| Formula | Symmetry | Functional | Reflectance at 550 nm [%] |
|---|---|---|---|
| Mg₄NiPt₂ | R-3m | ML-r2SCAN meta-GGA | 64.6 |
| Ca₂Ag₄Al₃ | Cmce | ML-r2SCAN meta-GGA | 69.5 |
| Ho2BeAl2B7 | Amm2 | ML-r2SCAN meta-GGA | 43.3 |
| Y4ON3 | Pm-3m | ML-r2SCAN meta-GGA | 5.5 |
| GaMo₂P | I-42d | ML-r2SCAN+rVV10 | 51.5 |
| Mn₃Ir₄Ga | P-6m2 | ML-r2SCAN meta-GGA | 58.4 |
| Sr₂CaSn₉ | P4/mmm | ML-r2SCAN meta-GGA | 82.7 |
| La2Pt4InAl3 | P-4m2 | ML-r2SCAN meta-GGA | 54.2 |
| MgSc2Ag6 | C2/m | ML-r2SCAN meta-GGA | 49.6 |
| AuTeO₄ | Cmmm | ML-r2SCAN+rVV10 | 18.3 |
| Zr₅Zn₄ | I4/mmm | ML-r2SCAN meta-GGA | 53.9 |
| Gd4CO3 | Cmmm | ML-r2SCAN meta-GGA | 33.2 |